According to ML-DFT-r2SCAN, the (0001) surface of HfVN3 (R3c) has a surface energy σ of 1.42 J/m2.
According to ML-DFT-r2SCAN, cubic Ga2InSc (110) (Fm-3m, cubic) has a surface energy σ of 0.74 J/m2.
At the ML-DFT-r2SCAN level, the (0001) surface of BiGeSbO6 (P-31c) shows a surface energy σ of 0.75 J/m2.
According to ML-DFT-r2SCAN, monoclinic Bi3O36Ta12Y (010) (Cm, monoclinic) has a surface energy σ of 1.09 J/m2.
At the ML-DFT-r2SCAN level, the (0001) surface of NaBi9N6S6 (P-31m) shows a surface energy σ of 0.11 J/m2.
At the ML-DFT-r2SCAN level, tetragonal Ge5OsV10 (210) (I422, tetragonal) shows a surface energy σ of 2.27 J/m2.
At the ML-DFT-r2SCAN level, tetragonal AlTi5Zn2 (112) (P4/mmm, tetragonal) shows a surface energy σ of 1.92 J/m2.
At the ML-DFT-r2SCAN level, the (110) surface of CaTiN2 (Pna21) shows a surface energy σ of 1.58 J/m2.
At the ML-DFT-r2SCAN level, the (001) surface of Pd9Al (Cmmm) shows a surface energy σ of 1.66 J/m2.
According to ML-DFT-r2SCAN, cubic BiCrKNbO6 (111) (F-43m, cubic) has a surface energy σ of 1.09 J/m2.
According to ML-DFT-r2SCAN, hexagonal Co2La2Te (10-11) (P63/mmc, hexagonal) has a surface energy σ of 0.97 J/m2.
According to ML-DFT-r2SCAN, the (100) surface of NiIrZn (Cmcm) has a surface energy σ of 1.97 J/m2.
According to ML-DFT-r2SCAN, monoclinic AlB2In2Na3O9 (10-1) (P21, monoclinic) has a surface energy σ of 0.91 J/m2.
According to ML-r2SCAN+rVV10, orthorhombic Cl2Zn (001) (Cmce, orthorhombic) has a surface energy σ of 0.12 J/m2.
According to ML-r2SCAN+rVV10, triclinic C16H14O4 (010) (P-1, triclinic) has a surface energy σ of 0.13 J/m2.
At the ML-DFT-r2SCAN level, monoclinic Pd8Sb2Te (101) (C2/m, monoclinic) shows a surface energy σ of 0.96 J/m2.